Machine-learning estimates, not calculations

Within ML-predicted HSE, a pair made of a substitutional Hf impurity at the Si site and a substitutional Be impurity at the Si site (HfSi–BeSi) in beta-trisilicon tetranitride (space group P6$_3$/m) (remark: shallow levels aren't counted) is found to have a charge-state transition level (0/-1) referenced to the VBM of 0.86 eV.